{"compound": "Ba-Cr-Bi compound BaCr₆Bi", "space_group": "#123", "method": "ML-DFT (r2SCAN)", "imaginary part of the interband dielectric function at 5 eV": 8.05}
{"compound": "MnPd6Zn2", "space_group": "P-1", "method": "ML-DFT (r2SCAN)", "ρλ along the most favorable axis [×10⁻¹⁶ Ω m²]": 13.9}